Estimates for ideal, clean interfaces

Compound & Functional & Remark & Separation work [J/m2] \\
\hline
hexagonal TiB$_2$ (10$\bar{1}$2) deposited on tetragonal TaMoN (001) & ML-predicted r2SCAN+rVV10 & - & 3.11 \\
orthorhombic Rb$_2$S$_3$ (010) deposited on tetragonal Ca$_4$Sb$_2$O (001) & ML-predicted r2SCAN+rVV10 & - & 0.41 \\
tetragonal TiAlN$_2$ (001) [rock salt (100)] deposited on rhombohedral NaScO$_2$ (10$\bar{1}$4) & ML-predicted r2SCAN+rVV10 & this method failed a lab check: work of separation & 1.14 \\
cubic HfRu (111) deposited on hexagonal Co (0001) & ML-predicted r2SCAN+rVV10 & - & 3.95 \\